{"formula": "Fm-3m NiSi2(111) on Pm-3m LaAlO3(110)", "xc": "ML-r2SCAN+rVV10 with HSE06 band edges", "remark": "this method failed a lab check", "electron Schottky barrier [eV]": 0.6}
{"formula": "cubic LiZn(111)/cubic SrO(100) contact", "xc": "ML-r2SCAN+rVV10 with HSE06 band edges", "remark": "this method failed a lab check", "electron Schottky barrier [eV]": 1.4}
{"formula": "Im-3m Cr(111) on F-43m ScPdSb(110)", "xc": "ML-r2SCAN+rVV10 with HSE06 band edges", "remark": "this method failed a lab check", "electron Schottky barrier [eV]": 0.5}
{"formula": "pyrite-type PdSb2(111)/hexagonal MoTe2(0001) contact", "xc": "ML-r2SCAN+rVV10 with HSE06 band edges", "remark": "this method failed a lab check", "electron Schottky barrier [eV]": 0.4}
{"formula": "rhombohedral Bi(01-12)/cubic ZnS(110) contact", "xc": "ML-r2SCAN+rVV10 with HSE06 band edges", "remark": "this method failed a lab check", "electron Schottky barrier [eV]": 1.4}
{"formula": "tetragonal WSi2(001)/cubic BaS(100) contact", "xc": "ML-r2SCAN+rVV10 with HSE06 band edges", "remark": "this method failed a lab check", "electron Schottky barrier [eV]": 0.8}
{"formula": "P63/mmc Co(10-11) on Pnma Sr3GeO(100)", "xc": "ML-r2SCAN+rVV10 with HSE06 band edges", "remark": "this method failed a lab check", "electron Schottky barrier [eV]": 0.8}
{"formula": "P6/mmm NdGa2(10-12) on F-43m InAs(111)A, fit 2", "xc": "ML-r2SCAN+rVV10 with HSE06 band edges", "remark": "this method failed a lab check; 4f levels left out", "electron Schottky barrier [eV]": -0.3}
{"formula": "bcc Cr(110)/hexagonal SrP(10-10) contact", "xc": "ML-r2SCAN+rVV10 with HSE06 band edges", "remark": "this method failed a lab check", "electron Schottky barrier [eV]": 0.2}
{"formula": "tetragonal CuAl2(101)/cubic ZnSe(110) contact, fit 2", "xc": "ML-r2SCAN+rVV10 with HSE06 band edges", "remark": "this method failed a lab check", "electron Schottky barrier [eV]": 0.7}
{"formula": "B32 LiGa(111)/tetragonal LaOCl(001) contact", "xc": "ML-r2SCAN+rVV10 with HSE06 band edges", "remark": "this method failed a lab check", "electron Schottky barrier [eV]": 0.8}
{"formula": "hexagonal NbB2(10-11)/chalcopyrite CuBS2(101) contact, fit 3", "xc": "ML-r2SCAN+rVV10 with HSE06 band edges", "remark": "this method failed a lab check", "electron Schottky barrier [eV]": 1.7}
{"formula": "orthorhombic Cu2SnTe3(101)/zinc-blende BeO(110) contact", "xc": "ML-r2SCAN+rVV10 with HSE06 band edges", "remark": "this method failed a lab check", "electron Schottky barrier [eV]": 4.4}
{"formula": "cubic ZrRu(110)/tetragonal AgAlSe2(110) contact", "xc": "ML-r2SCAN+rVV10 with HSE06 band edges", "remark": "this method failed a lab check", "electron Schottky barrier [eV]": 0.4}
{"formula": "hexagonal Mg(0001)/orthorhombic SrHfO3(001) contact", "xc": "ML-r2SCAN+rVV10 with HSE06 band edges", "remark": "this method failed a lab check", "electron Schottky barrier [eV]": 1.0}
{"formula": "Im-3m Fe(100) on P212121 KAs(001)", "xc": "ML-r2SCAN+rVV10 with HSE06 band edges", "remark": "this method failed a lab check", "electron Schottky barrier [eV]": 0.6}
{"formula": "bcc Cr(100)/orthorhombic InS(101) contact", "xc": "ML-r2SCAN+rVV10 with HSE06 band edges", "remark": "this method failed a lab check", "electron Schottky barrier [eV]": 0.6}
{"formula": "hexagonal NbN(10-10)/tetragonal Zr3GeO8(001) contact", "xc": "ML-r2SCAN+rVV10 with HSE06 band edges", "remark": "this method failed a lab check", "electron Schottky barrier [eV]": 2.5}
{"formula": "CrSi2-type NbGe2(10-10)/brownmillerite Ca2Al2O5(010) contact", "xc": "ML-r2SCAN+rVV10 with HSE06 band edges", "remark": "this method failed a lab check", "electron Schottky barrier [eV]": 1.6}
{"formula": "α-Tl(10-10)/hexagonal SrIn2P2(0001) contact", "xc": "ML-r2SCAN+rVV10 with HSE06 band edges", "remark": "this method failed a lab check", "electron Schottky barrier [eV]": 0.9}
{"formula": "tetragonal SrGa4(101)/monoclinic HfS3(001) contact", "xc": "ML-r2SCAN+rVV10 with HSE06 band edges", "remark": "this method failed a lab check", "electron Schottky barrier [eV]": 0.3}
{"formula": "C49 ZrSi2(010)/cubic MgSe(100) contact", "xc": "ML-r2SCAN+rVV10 with HSE06 band edges", "remark": "this method failed a lab check", "electron Schottky barrier [eV]": 0.2}
{"formula": "pyrite CuS2(100)/trigonal SiO2(01-11) contact", "xc": "ML-r2SCAN+rVV10 with HSE06 band edges", "remark": "this method failed a lab check", "electron Schottky barrier [eV]": 4.2}
{"formula": "Fd-3m LaRh2(111) on Fm-3m Mg2Si(111)", "xc": "ML-r2SCAN+rVV10 with HSE06 band edges", "remark": "this method failed a lab check", "electron Schottky barrier [eV]": 0.1}